K3Pt8Hg in P3m1, No. 156 | ML-DFT-r2SCAN | rigidity modulus 53 GPa
GaTiO3Br in C2/m, No. 12 | ML-DFT-r2SCAN | electronic contribution to the dielectric constant from r2SCAN 4.61
glassy Ta0.81Zn0.19Ox | ML-r2SCAN+rVV10 (remark: a learned potential made the glass) | formation energy -2.86 eV atom⁻¹
TaFeRhAl in F-43m, No. 216 | ML-DFT-r2SCAN | ρ(300 K) 30.5 uOhm cm